A fitted model's guesses for materials that may not exist.

| Formula | Space group | Case | Method | Work function [eV] |
|---|---|---|---|---|
| La4FeIn | C2/m | (100) surface | ML-r2SCAN | 2.6 |